{"compound": "(010) Zr6Si11 surface", "space_group": "P21/m, #11", "method": "ML-DFT (r2SCAN)", "workfunction [eV]": 4.06}
{"compound": "Ti3C2Cl2–1L MoSSe (Se side down) interface", "method": "ML-r2SCAN+rVV10", "rigid work of separation [J m⁻²]": 0.29}
{"compound": "C18H17FO2S", "space_group": "P-1, #2", "method": "ML-r2SCAN+rVV10", "hole effective mass [m_0]": 11.0}
{"compound": "Sb3O4H7", "space_group": "P21/m", "method": "ML-r2SCAN+rVV10", "bulk modulus B0 [GPa]": 16.3}
{"compound": "(110) Zn2GaSbTe2 surface", "space_group": "Cc, #9", "method": "ML-r2SCAN+rVV10", "surface energy [J m⁻²]": 0.53}
{"compound": "(301) Li2ZnSiO4 surface", "space_group": "P4/mbm, #127", "system": "from the bulk band edges", "method": "ML-DFT (r2SCAN)", "ionization energy [eV]": 6.39}
{"compound": "Zr2BiSn3", "space_group": "I4mm, #107", "method": "ML-DFT (r2SCAN)", "bulk modulus B0 [GPa]": 89}
{"compound": "Zn3WS6", "space_group": "C2/c, #15", "method": "ML-hybrid DFT (HSE06)", "estimated energy gap [eV]": 1.03}
{"compound": "AlAs", "space_group": "F-43m, #216", "system": "diffusion of interstitial As, path: the easiest", "method": "ML-r2SCAN+rVV10 on a learned potential's paths", "Em [eV]": 0.71}
{"compound": "cubic NaCl (100)/rhombohedral NaLuS2 (0001) heterojunction, lattice match 2", "method": "ML-r2SCAN+rVV10 with HSE06 band edges", "valence band offset (NaCl relative to NaLuS2) [eV]": -2.73}
{"compound": "SrLaF5", "space_group": "C2/c", "method": "ML-DFT (r2SCAN)", "hole effective mass [m_0]": 5.2}
{"compound": "LiCa2IBr2HF", "space_group": "P2, #3", "method": "ML-r2SCAN+rVV10", "bulk modulus B0 [GPa]": 23.0}
{"compound": "MgS0.125Se0.0625Te0.8125/CdTe on Zn0.1875Mg0.8125Se0.25Te0.75(001)", "method": "ML-HSE06 with spin–orbit coupling", "remark": "this method failed a lab check", "valence band offset (MgS0.125Se0.0625Te0.8125 relative to CdTe) [eV]": -0.84}
{"compound": "InAl2As3", "space_group": "Cc", "system": "Mg on In's site", "method": "ML-hybrid DFT (HSE06)", "remark": "further charges may be stable", "trap level Et − Ev (0/-1) [eV]": 0.03}
{"compound": "Sr in Cu at 750 K", "method": "ML-DFT (r2SCAN)", "intergranular segregation free energy [eV]": -1.94}
{"compound": "melt-quenched amorphous Ta2O5-Lu2O3 (27 mol% Lu2O3, balance Ta2O5)", "method": "ML-r2SCAN+rVV10", "remark": "a learned potential made the glass", "energy of formation ΔEf [eV atom⁻¹]": -3.23}
{"compound": "Rh4Ni8Ga3Sb", "space_group": "Pm-3m", "method": "ML-DFT (r2SCAN)", "bulk modulus B0 [GPa]": 206}
{"compound": "ScPt2Cu", "space_group": "P4/mmm", "method": "ML-DFT (r2SCAN)", "plasma energy ħω_p [eV]": 3.32}
{"compound": "AgTi(SO4)2", "space_group": "C2/m, #12", "method": "ML-hybrid DFT (HSE06)", "ε∞": 2.86}
{"compound": "SrZnAs2O7", "space_group": "P21/c, #14", "method": "ML-hybrid DFT (HSE06)", "estimated energy gap [eV]": 5.05}
{"compound": "Sc2Zr2Ta7C9", "space_group": "P-6m2", "system": "(20-21) surface", "method": "ML-DFT (r2SCAN)", "surface energy [J m⁻²]": 2.53}
{"compound": "NbCrFe2O7", "space_group": "P21/c, #14", "method": "ML-hybrid DFT (HSE06)", "ε∞": 5.57}
{"compound": "(11-20) Fe4GeAs3 surface", "space_group": "P63/mmc, #194", "method": "ML-DFT (r2SCAN)", "surface energy [J m⁻²]": 1.06}
{"compound": "melt-quenched amorphous Si0.61La0.28Al0.11OxNy (N/(N+O) = 0.34)", "method": "ML-hybrid DFT (HSE06)", "remark": "a learned potential made the glass", "estimated electronic gap counting tail states [eV]": 4.33}